Surrogate-model predictions

crystal  theory  remark  result
MnPt(101) grown on Nb6C5(021)  ML-predicted r²SCAN+rVV10  -  work of interfacial separation 3.45 J/m2
LiTl(111) grown on SnNb2O6(100)  ML-predicted r²SCAN+rVV10  this method failed a lab check: work of separation  work of interfacial separation 1.36 J/m2
Ir2P(100) grown on YSi(111)  ML-predicted r²SCAN+rVV10  -  work of interfacial separation 4.68 J/m2
Fm-3m Ir2P(111) on P-62m Pt2Ge(10-10)  ML-predicted r²SCAN+rVV10  -  work of interfacial separation 3.35 J/m2
Ta(100) grown on NbAs(103)  ML-predicted r²SCAN+rVV10  -  work of interfacial separation 3.63 J/m2
SiC(111)A (F-43m) grown on V2O5(001)  ML-predicted r²SCAN+rVV10  -  work of interfacial separation 2.13 J/m2
W(110) deposited on YB6(111) (calcium hexaboride structure)  ML-predicted r²SCAN+rVV10  this method has passed no lab check, and failed one on pairs that react  work of separation (WoS) 3.77 J/m2
LaMg3(111) grown on ZrTe2(0001)  ML-predicted r²SCAN+rVV10  -  work of interfacial separation 1.37 J/m2
YGe3(010) grown on AlP(110)  ML-predicted r²SCAN+rVV10  this method failed a lab check: work of separation  work of interfacial separation 1.58 J/m2
P4/mmm CuAu(001) on P63/mmc Pt2Si3(10-10)  ML-predicted r²SCAN+rVV10  -  work of interfacial separation 2.92 J/m2
AlInN2(100) [wurtzite (11-20)] grown on TcP3(100)  ML-predicted r²SCAN+rVV10  -  work of interfacial separation 2.2 J/m2
Fm-3m InTe(110) on P4/mbm Mo3B2(201)  ML-predicted r²SCAN+rVV10  -  work of interfacial separation 2.08 J/m2
Pm-3m ScAl3(100) on F-43m CdSe(100)  ML-predicted r²SCAN+rVV10  this method failed a lab check: work of separation  work of interfacial separation 1.33 J/m2
I-42d AgAlTe2(110) on R-3c GaF3(10-14)  ML-predicted r²SCAN+rVV10  -  work of interfacial separation 0.87 J/m2
Re(10-11) grown on Zr2InN(10-10)  ML-predicted r²SCAN+rVV10  -  work of interfacial separation 2.53 J/m2
R-3m Sb2Te3(0001) on P21/m PbTi3O7(001)  ML-predicted r²SCAN+rVV10  -  work of interfacial separation 0.3 J/m2
Nb2C(100) grown on Ag(110)  ML-predicted r²SCAN+rVV10  -  work of interfacial separation 2.69 J/m2
I41/amd ZrSiO4(110) on P42/mnm MgTa2O6(100)  ML-predicted r²SCAN+rVV10  -  work of interfacial separation 2.43 J/m2
InTe(111) grown on RbTbSe2(0001)  ML-predicted r²SCAN+rVV10  this method failed a lab check: work of separation  work of interfacial separation 0.43 J/m2
HoHg(110) grown on Ho(10-10)  ML-predicted r²SCAN+rVV10  -  work of interfacial separation 2.08 J/m2
Cr(100) grown on YNiBi(100)  ML-predicted r²SCAN+rVV10  this method failed a lab check: work of separation  work of interfacial separation 2.04 J/m2
LuMg(110) grown on Na(110)  ML-predicted r²SCAN+rVV10  -  work of interfacial separation 0.99 J/m2
Th3N4(0001) grown on GaGeTe(0001)  ML-predicted r²SCAN+rVV10  -  work of interfacial separation 0.59 J/m2
TbHg(100) grown on Na(110)  ML-predicted r²SCAN+rVV10  -  work of interfacial separation 0.93 J/m2